Neural-network predictions for materials that may not exist (not first-principles results)

ML-r²SCAN+rVV10 gives the (11-26) facet of Ag2Te2Zn [R-3m, No. 166] a surface energy of 0.37 J m⁻².